Estimated by a model fitted to DFT

At the estimated r2SCAN+rVV10 level, TbHg(100) on top of ZrGe$_{2}$(021) shows a work of separation of 2.57 J/m².

According to estimated r2SCAN+rVV10, ZrRh$_{3}$(110) on top of Ni(110) has a work of separation of 3.87 J/m².

At the estimated r2SCAN+rVV10 level, Ni(001)/Si-terminated RuSi(111) (caesium chloride type) (remark: this method has passed no lab check, and failed one on pairs that react) shows a work of separation of 4.21 J/m².

According to estimated r2SCAN+rVV10, Li(110)/WC-terminated W$_{2}$C(110) (ζ-Fe2N type) (remark: this method has passed no lab check, and failed one on pairs that react) has a work of separation of 2.72 J/m².

According to estimated r2SCAN+rVV10, Imm2 Cu2SnTe3(101) on Fm-3m Ag(111) has a work of separation of 1.09 J/m².

According to estimated r2SCAN+rVV10, Im-3m Nb(100) on Pm-3m Ca3SnO(100) (remark: this method failed a lab check: work of separation) has a work of separation of 1.53 J/m².

At the estimated r2SCAN+rVV10 level, Im-3m W(110) on I-42d CdSnAs2(101) (remark: this method failed a lab check: work of separation) shows a work of separation of 2.38 J/m².

At the estimated r2SCAN+rVV10 level, CuAl$_{2}$(211) on top of RuAl$_{2}$(111) (remark: this method failed a lab check: work of separation) shows a work of separation of 2.65 J/m².

According to estimated r2SCAN+rVV10, In(101) on top of HoHg(111) has a work of separation of 2.04 J/m².

According to estimated r2SCAN+rVV10, MnIr(112) on top of CdBr$_{2}$(0001) [4H polytype] (remark: this method failed a lab check: work of separation) has a work of separation of 0.53 J/m².

At the estimated r2SCAN+rVV10 level, F-43m SiC(111)A on R-3m CuGaO2(01-12) shows a work of separation of 2.38 J/m².

According to estimated r2SCAN+rVV10, YGe$_{3}$(001) on top of Ge$_{2}$As$_{2}$Te$_{5}$(0001) (remark: this method failed a lab check: work of separation) has a work of separation of 0.8 J/m².

According to estimated r2SCAN+rVV10, R-3m AgScO2(11-20) on P63mc GaN(10-10) has a work of separation of 2.18 J/m².

According to estimated r2SCAN+rVV10, Rh(100) on top of NbGe$_{2}$(0001) has a work of separation of 4.73 J/m².

According to estimated r2SCAN+rVV10, TlBr(110) on top of UO$_{3}$(100) has a work of separation of 0.55 J/m².

According to estimated r2SCAN+rVV10, ScS(100) on top of BaZrO$_{3}$(100) (remark: this method failed a lab check: work of separation) has a work of separation of 0.87 J/m².

At the estimated r2SCAN+rVV10 level, InS(100) on top of GaAs(110) shows a work of separation of 0.78 J/m².

According to estimated r2SCAN+rVV10, Cmcm HfSi2(021) on Pnma ZrGe(001) has a work of separation of 2.2 J/m².

According to estimated r2SCAN+rVV10, F-43m DyNiSb(110) on F-43m YNiSb(110) has a work of separation of 2.8 J/m².

According to estimated r2SCAN+rVV10, YNiSb(100) on top of CdF$_{2}$(111) has a work of separation of 1.25 J/m².

At the estimated r2SCAN+rVV10 level, Ti$_{5}$Si$_{4}$(001) on top of Ag$_{2}$SiO$_{3}$(001) (remark: this method failed a lab check: work of separation) shows a work of separation of 2.96 J/m².

At the estimated r2SCAN+rVV10 level, IrGe(011) on top of NaBr(100) (remark: this method failed a lab check: work of separation) shows a work of separation of 0.39 J/m².

At the estimated r2SCAN+rVV10 level, NbSb$_{2}$(20-1) on top of Nb$_{3}$Au(100) shows a work of separation of 2.78 J/m².

According to estimated r2SCAN+rVV10, Pd(111)/TiO$_{2}$(100) (rutile structure) (remark: this method failed a lab check: a work of adhesion's change between two substrates) has a work of separation of 0.87 J/m².

According to estimated r2SCAN+rVV10, I4/mmm TiGa3(112) on Fm-3m HfN(100) has a work of separation of 2.14 J/m².

At the estimated r2SCAN+rVV10 level, Fm-3m NiSi2(110) on Pm-3m NdCd(110) shows a work of separation of 2.7 J/m².

At the estimated r2SCAN+rVV10 level, P63/mmc Hf2S(0001) on Fd-3m Ge(111) (remark: this method failed a lab check: work of separation) shows a work of separation of 3.09 J/m².

According to estimated r2SCAN+rVV10, Fm-3m NbN(100) on Pnnm Ti2Se(100) has a work of separation of 2.55 J/m².

According to estimated r2SCAN+rVV10, R-3m NaYS2(0001) on Pnma BiCuS2(100) has a work of separation of 0.7 J/m².

According to estimated r2SCAN+rVV10, Au(110) on top of InGaO$_{3}$(10-12) (remark: this method failed a lab check: work of separation) has a work of separation of 1.15 J/m².

According to estimated r2SCAN+rVV10, CaS(100) on top of GdScO$_{3}$(001) has a work of separation of 0.89 J/m².

At the estimated r2SCAN+rVV10 level, Co$_{2}$Al$_{9}$(001) on top of Pt(110) shows a work of separation of 5.65 J/m².